{"compound": "Fe(110) on RuO2(110) (rutile structure)", "method": "ML-r2SCAN+rVV10", "remark": "this method failed a lab check", "work of separation [J/m²]": 3.33}
{"compound": "film of Cu (001) on B-ended TiB₂ (0001)", "method": "ML-r2SCAN+rVV10", "remark": "this method failed a lab check", "work of separation [J/m²]": 4.18}
{"compound": "film of Pd (001) on Al-ended Ti₂AlN (0001)", "method": "ML-r2SCAN+rVV10", "remark": "this method failed a lab check", "work of separation [J/m²]": 4.93}
{"compound": "film of Re (0001) on LiNbO₃ (112̄0)", "method": "ML-r2SCAN+rVV10", "remark": "this method failed a lab check", "work of separation [J/m²]": 1.67}
{"compound": "film of Mo (110) on BaF₂ (110)", "method": "ML-r2SCAN+rVV10", "remark": "this method failed a lab check", "work of separation [J/m²]": 0.55}
{"compound": "film of NiAl (110) on rock salt-structured TaN (001)", "method": "ML-r2SCAN+rVV10", "remark": "this method failed a lab check", "work of separation [J/m²]": 2.54}
{"compound": "film of Na (110) on ZrN (001)", "method": "ML-r2SCAN+rVV10", "remark": "this method failed a lab check", "work of separation [J/m²]": 0.72}
{"compound": "film of Re (0001) on Al-ended Ti₂AlN (0001)", "method": "ML-r2SCAN+rVV10", "remark": "this method failed a lab check", "work of separation [J/m²]": 4.34}
{"compound": "film of CuAu (101) on La₂SiO₅ (1̄01)", "method": "ML-r2SCAN+rVV10", "remark": "this method failed a lab check", "work of separation [J/m²]": 0.87}
{"compound": "film of Ga (010) on La-ended La₂SiO₅ (010)", "method": "ML-r2SCAN+rVV10", "remark": "this method failed a lab check", "work of separation [J/m²]": 0.85}
{"compound": "film of CoAl (110) on ZrC (110)", "method": "ML-r2SCAN+rVV10", "remark": "this method failed a lab check", "work of separation [J/m²]": 3.83}
{"compound": "film of Al (001) on PbF₂ (111)", "method": "ML-r2SCAN+rVV10", "remark": "this method failed a lab check", "work of separation [J/m²]": 0.71}
{"compound": "film of Al (001) on LaAlO₃ (101̄0)", "method": "ML-r2SCAN+rVV10", "remark": "this method failed a lab check", "work of separation [J/m²]": 1.07}
{"compound": "film of Mg (0001) on NiSi (210)", "method": "ML-r2SCAN+rVV10", "remark": "this method failed a lab check", "work of separation [J/m²]": 2.14}
{"compound": "film of Rh (001) on Ta₂O₅ (100)", "method": "ML-r2SCAN+rVV10", "remark": "this method failed a lab check", "work of separation [J/m²]": 1.55}
{"compound": "Sb(0001) on Al2O3(100) (β-gallia structure)", "method": "ML-r2SCAN+rVV10", "remark": "this method failed a lab check", "work of separation [J/m²]": 0.26}
{"compound": "film of Sb (0001) on C-ended MoC (0001)", "method": "ML-r2SCAN+rVV10", "remark": "this method failed a lab check", "work of separation [J/m²]": 1.80}
{"compound": "Rh(111) on Zr-ended ZrB2(0001) (aluminium diboride structure)", "method": "ML-r2SCAN+rVV10", "remark": "this method failed a lab check", "work of separation [J/m²]": 5.90}
{"compound": "Cu(001) on CaSnO3(001) (orthorhombic perovskite structure)", "method": "ML-r2SCAN+rVV10", "remark": "this method failed a lab check", "work of separation [J/m²]": 1.57}
{"compound": "film of CuPd (110) on Nb-ended Nb₂AlC (0001)", "method": "ML-r2SCAN+rVV10", "remark": "this method failed a lab check", "work of separation [J/m²]": 4.81}
{"compound": "film of Pd (001) on Zr-ended ZrB₂ (0001)", "method": "ML-r2SCAN+rVV10", "remark": "this method failed a lab check", "work of separation [J/m²]": 5.61}
{"compound": "film of Au (001) on CaCO₃ (101̄4)", "method": "ML-r2SCAN+rVV10", "remark": "this method failed a lab check", "work of separation [J/m²]": 0.56}
{"compound": "film of Ta (110) on TiC (001)", "method": "ML-r2SCAN+rVV10", "remark": "this method failed a lab check", "work of separation [J/m²]": 3.99}
{"compound": "film of Ag (001) on HfC (001)", "method": "ML-r2SCAN+rVV10", "remark": "this method failed a lab check", "work of separation [J/m²]": 1.69}